a-Si0.63Hf0.25Al0.12O1.94 by ML-r2SCAN meta-GGA (remark: a learned potential made the glass) -> static dielectric constant 6.42
amorphous aluminum tungsten oxynitride (Al0.7W0.3O1.467N0.322) by ML-r2SCAN meta-GGA (remark: a learned potential made the glass) -> static dielectric constant 10.2
a-Al0.37La0.34Y0.16P0.13O1.63 by ML-r2SCAN meta-GGA (remark: a learned potential made the glass) -> static dielectric constant 14.8
a-Al0.3Hf0.29La0.22Zr0.19O1.74 by ML-r2SCAN meta-GGA (remark: a learned potential made the glass) -> static dielectric constant 18.5
amorphous Al47Si42P11 oxide by ML-r2SCAN meta-GGA (remark: a learned potential made the glass) -> static dielectric constant 5.23
amorphous H25Si75 at 1.691 g/cm³ by ML-r2SCAN meta-GGA (remark: a learned potential made the glass) -> static dielectric constant 9.7
amorphous Sb47S46Se7 by ML-r2SCAN meta-GGA (remark: a learned potential made the glass) -> static dielectric constant 22.9
a-ZnGaInOx (Zn:Ga:In = 70:16:14) by ML-r2SCAN meta-GGA (remark: a learned potential made the glass) -> static dielectric constant 12.9
amorphous Ga14Ge9Se46Te31 by ML-r2SCAN meta-GGA (remark: a learned potential made the glass) -> static dielectric constant 17.1
a-Si0.59Se0.3Sb0.11 by ML-r2SCAN meta-GGA (remark: a learned potential made the glass) -> static dielectric constant 12.3
amorphous B40Si39W14O7 at 2.638 g/cm³ by ML-r2SCAN meta-GGA (remark: a learned potential made the glass) -> static dielectric constant 19.9
a-H0.58Al0.42 (2.156 g/cm3) by ML-r2SCAN meta-GGA (remark: a learned potential made the glass) -> static dielectric constant 11.1
a-S0.78Te0.15As0.07 by ML-r2SCAN meta-GGA (remark: a learned potential made the glass) -> static dielectric constant 8.7
melt-quenched amorphous Al–Y–B–O–N (31.5 at.% Al, 6.8 at.% Y, 4.3 at.% B, 44.8 at.% O and 12.6 at.% N) by ML-r2SCAN meta-GGA (remark: a learned potential made the glass) -> static dielectric constant 10.2
a-N0.56Sc0.44 (2.551 g/cm3) by ML-r2SCAN meta-GGA (remark: a learned potential made the glass) -> static dielectric constant 18.7
amorphous Y65Al21Zr14 oxide by ML-r2SCAN meta-GGA (remark: a learned potential made the glass) -> static dielectric constant 17.5